Surrogate-model predictions

| compound | symmetry | system | functional | remark | result |
|---|---|---|---|---|---|
| 4H-SiC | - | Beᵢ–Naᵢ complex | ML-estimated hybrid DFT (HSE06) | - | binding energy (positive if they attract) (Be_i(0) + Na_i(+1) → Be_i–Na_i(+1)) 0.43 eV |
| ZnGaInO₄ | P2/m | Hf_Zn–P_Ga complex, atomically ordered alloy | surrogate hybrid DFT (HSE06) | - | binding energy (positive if they attract) (Hf_Zn(+2) + P_Ga(+2) → Hf_Zn–P_Ga(+4)) -0.91 eV |
| monoclinic ZrO2 | P21/c | F on O's site next to interstitial Na | ML-estimated hybrid DFT (HSE06) | - | binding energy (positive if they attract) (between neutral defects) 0.42 eV |
| hexagonal La₂O₃ | P3̄m1 | As_O–P_O complex | ML-predicted hybrid DFT (HSE06) | shallow levels aren't counted | transition level above valence band (+4/+2) 2.36 eV |
| β-Ga₂O₃ | C2/m | Sr_Ga–Va_Ga complex | surrogate hybrid DFT (HSE06) | - | binding energy (positive if they attract) (between neutral defects) 2.32 eV |
| CdTe | - | Clᵢ–Kᵢ complex | ML-estimated hybrid DFT (HSE06) | - | binding energy (positive if they attract) (Fermi level at the valence band's top) -0.07 eV |
| alpha-CaF₂ | - | I_F–Sr_Ca complex | surrogate hybrid DFT (HSE06) | - | binding energy (positive if they attract) (I_F(+2) + Sr_Ca(0) → I_F–Sr_Ca(+2)) 0.52 eV |
| bixbyite In₂O₃ | - | B_In–Zn_In complex | estimated hybrid DFT (HSE06) | shallow levels aren't counted | transition level above valence band (+1/0) 0.74 eV |
| diamond cubic Si | Fd-3m | As on Si's site next to Pd on Si's site | surrogate hybrid DFT (HSE06) | - | binding energy (positive if they attract) (As_Si(+1) + Pd_Si(0) → As_Si–Pd_Si(+1)) 0.46 eV |
| rutile SnO₂ | - | H hopping between interstitial positions, q = -1 | surrogate hybrid DFT (HSE06) | - | migration barrier 0.68 eV |
| InP | - | C_P–Nb_In complex | ML-hybrid DFT (HSE06) | shallow levels aren't counted | transition level below conduction band (+1/0) 0.23 eV |
| β-Si₃N₄ | - | Lu_Si–O_N complex | ML-hybrid DFT (HSE06) | - | binding energy (positive if they attract) (Lu_Si(-1) + O_N(-3) → Lu_Si–O_N(-4)) -0.53 eV |